Machine-learning estimates for known or invented materials

Within ML-r2SCAN, Nb3Rh2Cu (P4/mmm) is found to have a wavelength of the reflectance dip of 478 nm.
Within ML-r2SCAN, Sr3Ir4Ga4 (I-43m) is found to have a wavelength of the reflectance dip of 468 nm.
Within ML-r2SCAN, Mg4Sn3 (Immm) is found to have a wavelength of the reflectance dip of 660 nm.
PdCu3Ni2 (Fddd) was studied in ML-r2SCAN, where its wavelength of the reflectance dip equals 493 nm.
ZrNb10Ga4Co6 (P-3m1) was studied in ML-r2SCAN, where its wavelength of the reflectance dip equals 505 nm.
Within ML-r²SCAN+rVV10, BiSe2 (R-3m) is found to have a wavelength of the reflectance dip of 634 nm.
Within ML-r2SCAN, Mo2BiSe (R-3m) is found to have a wavelength of the reflectance dip of 525 nm.
Sc2As3 (Cmcm) was studied in ML-r2SCAN, where its wavelength of the reflectance dip equals 533 nm.
NaZrSe2 (R-3m) was studied in ML-r2SCAN, where its wavelength of the reflectance dip equals 653 nm.
Hf3AuAl3Ge2 (P-62m) was studied in ML-r2SCAN, where its wavelength of the reflectance dip equals 472 nm.
Sr2CuZn6Au (C2/m) was studied in ML-r2SCAN, where its wavelength of the reflectance dip equals 568 nm.
Fe3AuGa3 (C2/m) was studied in ML-r2SCAN, where its wavelength of the reflectance dip equals 494 nm.
MnTe2 (R-3m) was studied in ML-r²SCAN+rVV10, where its wavelength of the reflectance dip equals 519 nm.
Within ML-r²SCAN+rVV10, KBi2Sb2 (R-3m) is found to have a wavelength of the reflectance dip of 559 nm.
V6W5Ge (Immm) was studied in ML-r2SCAN, where its wavelength of the reflectance dip equals 428 nm.
Within ML-r2SCAN, Hf2Ni4ZnIn (P-3m1) is found to have a wavelength of the reflectance dip of 532 nm.
ScMgHf (P4/nmm) was studied in ML-r2SCAN, where its wavelength of the reflectance dip equals 443 nm.
LaZn6Si2P2Rh9 (Cm) was studied in ML-r2SCAN, where its wavelength of the reflectance dip equals 585 nm.
Within ML-r2SCAN, Ba3ZnAl8 (R3m) is found to have a wavelength of the reflectance dip of 525 nm.
Ba6Au5Ge (Cmmm) was studied in ML-r2SCAN, where its wavelength of the reflectance dip equals 438 nm.
Within ML-r2SCAN, BaLa4S6 (Cmcm) is found to have a wavelength of the reflectance dip of 625 nm.
La6TiGa3Ge10 (C2/m) was studied in ML-r2SCAN, where its wavelength of the reflectance dip equals 463 nm.
Within ML-r2SCAN, EuZn12Ga7Ag21 (C2/m) is found to have a wavelength of the reflectance dip of 543 nm.
Within ML-r2SCAN, NbNi6Al (P4/mmm) is found to have a wavelength of the reflectance dip of 508 nm.
Within ML-r2SCAN, Zr3Rh2Au (P4/mmm) is found to have a wavelength of the reflectance dip of 456 nm.
Within ML-r2SCAN, Ca2LaAg2Co7 (R-3m) is found to have a wavelength of the reflectance dip of 496 nm.
CoAgZnRh (P4mm) was studied in ML-r2SCAN, where its wavelength of the reflectance dip equals 473 nm.
V3Zn2Ru7 (I4_122) was studied in ML-r2SCAN, where its wavelength of the reflectance dip equals 559 nm.
SePd (Pnma) was studied in ML-r2SCAN, where its wavelength of the reflectance dip equals 455 nm.
TiNi6Al (Pmm2) was studied in ML-r2SCAN, where its wavelength of the reflectance dip equals 478 nm.
Within ML-r2SCAN, La2Ni3Ga6 (P-62m) is found to have a wavelength of the reflectance dip of 456 nm.
Within ML-r2SCAN, La5Sc4 (I4/mmm) is found to have a wavelength of the reflectance dip of 560 nm.